Surrogate-model predictions

* aluminium nitride, chlorine substituting for nitrogen paired with silicon substituting for aluminum: ML-DFT-HSE06 binding energy of the complex (positive if bound) for (Cl_N–Si_Al)× from Cl_N× + Si_Al• + e⁻ 1.54 eV
* elemental silicon, substitutional bismuth impurity paired with interstitial beryllium: ML-DFT-HSE06 binding energy of the complex (positive if bound) for (Bi_Si–Be_i)• from Bi_Si• + Be_i× 0.5 eV